Properties predicted by machine learning for real and hypothetical materials (not simulated directly).

Task: estimate the ML-HSE06 result for AsN4P3Sr12 [I4_122].
Answer: optical dielectric constant 6.9

Task: estimate the ML-r2SCAN result for GeLa2Te4 [Pnma].
Answer: optical dielectric constant 10

Q: What does ML-r2SCAN give for LaLiS3Sr [Cmcm]?
A: The high-frequency dielectric constant ε∞ (r2SCAN) is 4.8.

Task: estimate the ML-HSE06 result for F6LaTi [Immm].
Answer: optical dielectric constant 2.1

Q: What does ML-HSE06 give for Cu2F12Sr3 [Ia-3d]?
A: The optical dielectric constant is 2.4.

Q: What does ML-PBEsol+U give for CMnO7S [P2_1/m]?
A: The optical dielectric constant is 4.5.

Q: What does ML-r2SCAN give for FeLi4N2 [P-1]?
A: The high-frequency dielectric constant ε∞ (r2SCAN) is 6.2.

Q: What does ML-HSE06 give for CaLa2Se4 [I-42d]?
A: The optical dielectric constant is 7.4.